Task: estimate the ML-r²SCAN result for the interface between La5Si3 and AlGaAs2(001).
Answer: specific interfacial energy -1.32 J m⁻²

Q: What does ML-r2SCAN+rVV10 give for amorphous Si80Ca20 oxynitride with 26% N (remark: a learned potential made the glass)?
A: The ΔE_form is -2.52 eV per atom.

Task: estimate the ML model of the study of adsorption in HSE06 (starting from r2SCAN's structures) result for triclinic NiMg6(100) (space group P-1).
Answer: oxygen adsorption energy calculated with the HSE06 hybrid functional -1.96 eV

Q: What does ML-HSE give for tetragonal SnCa16Ge7C16 (space group P4_2/mbc)?
A: The predicted band gap is 0.14 eV.

Q: What does ML-r²SCAN give for rhombohedral Rb2TeI6O18 (space group R-3) (at 300 K)?
A: The lattice thermal conductivity κ_pure of isotopically pure material is 1.24 W m⁻¹ K⁻¹.

Task: estimate the ML-r2SCAN+rVV10 result for monoclinic Ag2SiS3(11-1) (space group Cc).
Answer: specific surface energy 0.47 J m⁻²

Task: estimate the ML-r2SCAN+rVV10 result for the (11-26) surface of SnS2 (space group R-3m).
Answer: specific surface energy 0.42 J m⁻²

Q: What does ML-HSE give for monoclinic Pd5O8Se2Cl2 (space group P2_1/c)?
A: The predicted band gap is 2.47 eV.

Q: What does ML-r2SCAN+rVV10 give for trigonal Al4SiTe4Se4 (space group P31m)?
A: The κ_L (avg., isotopically pure, 300 K, r2SCAN-BTE) is 4.3 W m⁻¹ K⁻¹.

Q: What does ML-r²SCAN give for orthorhombic Co2FeB3 (space group Pnma)?
A: The E_form is -0.23 eV per atom.

Task: estimate the ML-r2SCAN with HSE06's shift result for amorphous In27Ge27Te29Se17 (remark: a learned potential made the glass; this method failed a lab check).
Answer: predicted optical gap E_opt from Tauc extrapolation 0.43 eV

Q: What does ML-HSE give for triclinic C8H3B2I4MnO3 (space group P-1)?
A: The predicted band gap is 3.04 eV.

Task: estimate the ML-r²SCAN result for cubic InLa4S3 (space group Pm-3m).
Answer: electron-phonon resistivity at 300 K 31.7 μΩ-cm

Q: What does an ML model of a dielectric-dependent hybrid+SOC give for the interface of β-Al0.75Ga1.25O3 with β-AlIn0.5Ga0.5O3, (010) orientation, at the in-plane lattice constant of β-Al0.75In0.5Ga0.75O3 (remark: this method failed a lab check)?
A: The conduction band lineup (second layer measured from the first layer) is -0.61 eV.

Q: What does ML-r2SCAN+rVV10 with HSE06 band edges give for monolayer PtS2 on Cd(10-10) (remark: this method failed a lab check)?
A: The barrier height Φ_Bn is 0.72 eV.

Task: estimate the ML-HSE06 with spin-orbit coupling where it matters, averaged at 300 K, over all directions result for tetragonal Bi2SrO4 (space group P4_2/mbc).
Answer: direction-averaged hole mass from HSE06 2.80 m_0

Q: What does ML-r²SCAN give for a dilute Ni solute in Al (space group P63/mmc)?
A: The solution enthalpy referenced to the pure solute element is -0.82 eV.

Task: estimate the ML-r2SCAN+rVV10 with HSE06 band edges result for Ni(111) on TiO2-ended cubic perovskite-structured BaTiO3(001).
Answer: barrier height Φ_Bn 0.14 eV

Task: estimate the ML-r²SCAN result for Sr6P2NBr3 (space group C2/m) (at 300 K).
Answer: lattice thermal conductivity κ_pure of isotopically pure material 1.45 W m⁻¹ K⁻¹

Task: estimate the ML-HSE result for Bi_Cu in monoclinic TiCu2Se3 (space group C2/m) (remark: further charges may be stable).
Answer: (1+/0) donor level above the valence band 0.72 eV

Task: estimate the ML-r2SCAN+rVV10 result for Cs2S(101) covered by CrO2(100) (remark: this method failed a lab check).
Answer: ideal work of separation (W_sep) 0.84 J m⁻²

Task: estimate the ML-r²SCAN result for NaSr2CaMo (space group P4/mmm).
Answer: predicted band gap 0.00 eV

Task: estimate the ML-r2SCAN with HSE06 band edges result for the interface between ZrNi3 and ZnO(0001) (remark: this method failed a lab check).
Answer: barrier height Φ_Bn -0.71 eV

Q: What does ML-r2SCAN+rVV10 give for tetragonal Cd2PoSe (space group P-4m2) (at 300 K)?
A: The lattice thermal conductivity κ_pure of isotopically pure material is 2.24 W m⁻¹ K⁻¹.